These calculated values have been blurred a little, so none is exact

{"formula": "HfSiO4", "sg": "I41/amd", "case": "H at an interstitial site as a nearest neighbour of the Hf monovacancy", "xc": "approximate HSE06", "binding energy of the neutral pair [eV]": 6.32}